# Neural-network predictions (not calculations)

Formula, Symmetry, Case, Functional, Remark, Result
BeCu2GeS4, "I-42m, no. 121", -, ML-r2SCANh, -, static dielectric constant κ 9
"rhombohedral Al2O3 (01-12) with a tetragonal TlSe (100) overlayer, fit 2", -, -, ML-r2SCAN+rVV10 with HSE06 band edges, -, valence-band offset (TlSe minus Al2O3) 3.0 eV
"amorphous SiO2/HfO2 with an oxide layer of Bi, at 3.6×10¹⁴ cations/cm²", -, -, ML-DFT (r2SCAN), a learned potential made the glass; this method failed a lab check; the HfO2 is largely crystalline, threshold voltage shift ΔV_th -0.72 V
Au4In9Mn3, "Pmm2, no. 25", -, ML-DFT (r2SCAN), -, formation energy per atom -0.2 eV per atom
tetragonal TaAs (001)/tetragonal Ba2HfS4 (001) stack, -, -, ML-r2SCAN+rVV10, this method failed a lab check, W_sep 1.6 J m-2
AsPO5, "P1, no. 1", O_i center, ML-hybrid DFT (HSE06), further charges may be stable, (+/0) donor level above the valence band 1.6 eV
Ag2Ga2Se3S, C2, "Ga on Ag's site, in the growth that favours it most", ML-r2SCAN+rVV10 with HSE06 band edges, further charges may be stable, formation energy ΔE_f with the Fermi level at the center of the bandgap 1.2 eV
Ga35BN36, "P3m1, no. 156", -, ML-r2SCAN+rVV10, -, bulk modulus B 202 GPa